compound, space group, theory, total solar absorptance of an opaque surface [%]
AuCaInLaPd2, No. 164, ML-r2SCAN, 37.6
TlAl2N2 (thallium aluminum nitride), No. 59, ML-r2SCAN, 59.7
HfNiB3 (hafnium nickel boride), No. 63, ML-r2SCAN, 46.3
Mg-Zr-Al-Ag compound Mg7Zr8Al7Ag2, No. 2, ML-r2SCAN, 41.8
Ba2Sr8Mg, Pnma, ML-r2SCAN, 34.0
ScZr4Al5, I4/mmm, ML-r2SCAN, 42.6
Sn4SbTe3, R-3m, ML-r2SCAN, 26.8
Ba-Ca-Ag compound BaCaAg2, No. 225, ML-r2SCAN, 44.4
Mg-Mn-Ga compound Mg4Mn3Ga3, No. 53, ML-r2SCAN, 35.2
Mn6NS3Sb2, No. 12, ML-r2SCAN+rVV10, 49.6
Ni-Ir-Pd compound Ni8IrPd2, No. 12, ML-r2SCAN, 26.9
Sr-Rh-Al compound Sr3Rh4Al12, No. 194, ML-r2SCAN, 48.8
FeRu4Al3, P4/mmm, ML-r2SCAN, 39.8
Ti-Fe-Pd compound Ti2FePd3, No. 164, ML-r2SCAN, 41.6
As2Cu3PdSi2Te2, No. 115, ML-r2SCAN, 54.1
LaH2 (lanthanum hydride), No. 225, ML-r2SCAN, 58.5